1. Ba3In3NbSi2O14 (space group #150), (20-21)-oriented surface: ML-r2SCAN surface energy 1.00 J/m2
2. YCuO2 (space group Pnma), Zn on Cu's site: ML-r²SCAN with HSE06 band edges (remark: further charges may be stable) (0/-) CTL above the VBM 2.66 eV
3. RbPbTiTaS6 (space group P4/mmm), (100) surface: ML-r2SCAN surface energy 0.20 J/m2
4. La3Y3Ni2B2S14 (space group Cmc21): ML-r2SCAN electron effective mass 3.1 m₀
5. Y3Pt2Si4 (space group #12): ML-r2SCAN estimated VBM–CBM gap 0.00 eV
6. K2RhF8 (space group Pmma): ML-r2SCAN estimated VBM–CBM gap 0.63 eV
7. Ra3SrTa2O9 (space group #164), (01-12)-oriented surface: ML-r2SCAN E_vac − E_VBM 5.11 eV
8. β-Al1.25In0.5Ga0.25O3/β-Al1.5Ga0.5O3 heterostructure grown on β-AlIn0.5Ga0.5O3(001): an ML model of a dielectric-dependent hybrid+SOC (remark: this method failed a lab check) hole barrier from the first layer into the second layer 0.14 eV
9. Cmc21 Ag2GeS3(100) on P42/mnm TiO2(100): ML-r²SCAN+rVV10 with HSE06 band edges hole barrier from the film into the substrate 2.20 eV
10. V9Ge2W9 (space group Pmc21): ML-r2SCAN estimated VBM–CBM gap 0.00 eV
11. Cd in Cu at 450 K: ML-r2SCAN free energy of solute segregation to grain boundaries -0.52 eV
12. ScGaAs2 (space group #33): ML-r2SCAN shear modulus of elasticity 19.2 GPa
13. YPd2Sn (space group #11): ML-PBEsol+SOC resistivity ρ at 300 K 39.9 micro-ohm cm
14. NaTaO3/LiTaO3 heterostructure grown on SrTiO3(001): an ML model of a dielectric-dependent hybrid+SOC (remark: this method failed a lab check) hole barrier from the first layer into the second layer -0.17 eV
15. Co5PdB (space group #47), (001)-oriented surface: ML-PBEsol vacuum work function 4.82 eV
16. Ga2MnFe (space group #225), (210)-oriented surface: ML-r2SCAN vacuum work function 4.35 eV